Neural-network predictions

ML-r2SCAN+rVV10 run on ZnO-Ta2O5 glass (25.8 mol% Ta2O5, balance ZnO) (remark: a learned potential made the glass) finished: formation energy = -2.39 eV per atom